# Output of a DFT surrogate for real and hypothetical materials

junction between InAlN (In content 12.5%) and MgZnO (Mg content 12.5%), coherently strained to (0001)-oriented AlN by ML-HSE06 + SOC (remark: this method failed a lab check) → conduction band lineup (second layer measured from the first layer) -0.84 eV
ordered Sr<sub>0.5</sub>Ca<sub>0.5</sub>AuZn (P-3m1) by ML-DFT-r2SCAN → shear modulus G 19.0 GPa
junction between In<sub>0.3125</sub>Ga<sub>0.6875</sub>As<sub>0.375</sub>Sb<sub>0.625</sub> and In<sub>0.4375</sub>Ga<sub>0.5625</sub>As<sub>0.75</sub>Sb<sub>0.25</sub>, coherently strained to (001)-oriented GaSb by ML-HSE06 + SOC (remark: this method failed a lab check) → valence band lineup (first layer measured from the second layer) 0.12 eV
CaFeO4 (I41/amd) by ML-DFT-r2SCAN → predicted E<sub>gap</sub> 1.46 eV
FeAl24B7N32 (P1) by ML-DFT-r2SCAN → m<sub>e</sub>* 17.7 mₑ
CaGe<sub>2</sub>O<sub>6</sub> (C2/c) by ML-DFT-HSE06 → ion-clamped dielectric constant 2.68
C<sub>2</sub>MoZr (P6<sub>3</sub>/mmc) by ML-DFT-r2SCAN → Drude plasma energy ħΩ_p 1.79 eV
Ag<sub>7</sub>Li<sub>6</sub> (R-3m), (0001) surface by ML-RPBE → DFT-RPBE adsorption energy E<sub>ads</sub> of O -1.22 eV
antifluorite magnesium methanide, Cu substituting for Mg (CuMg) by ML-DFT-HSE06 (remark: further charges may be stable) → E(1-/0) - E<sub>VBM</sub> 0.32 eV
AlAs0.875Sb0.125/Si0.0625Ge0.9375 on Si0.5Ge0.5(001) by ML-HSE06 + SOC (remark: this method failed a lab check) → conduction band lineup (second layer measured from the first layer) 0.23 eV
O<sub>4</sub>RuZn<sub>3</sub> (I4/mmm), (001) surface by ML-DFT-r2SCAN → surface energy σ 0.88 J/m²
BCuMg<sub>14</sub>S<sub>16</sub> (Cm), (100) surface, from the bulk band edges by ML-DFT-HSE06 → ionization potential 5.51 eV